Estimates, from a fitted model

Columns: ML-estimated θ_D [K]; ML-estimated thermal conductivity k [W/(m K)]
Sr2.5La1.5Sb3, 212 1.0
NaF6I4Cl2 (P2_1/c, monoclinic), 149 0.73
MnH2, 528 13
SrNGe, 325 15
Ga0.9866Ta0.4934Sb0.03Nb0.47Cr0.02O4, 506 2.4
InAgMg2S4, 263 1.8
RuMgGd2O6 (P2_1/c, monoclinic), 440 3.1
Na8TlSiSb5, 190 0.73